Surrogate-model predictions

quartz (SiO2) in P3221, complex of carbon at a silicon site and phosphorus in place of one oxygen atom / ML-HSE06 (remark: shallow levels aren't counted) / transition level above valence band (0/-1): 4.75 eV
tetragonal SrTiO3, complex of the W_Sr substitutional defect and the Na-on-Sr substitution at nearest-neighbour separation / surrogate HSE06 (remark: shallow levels aren't counted) / +3/+2 ionization level above the VBM: 1.89 eV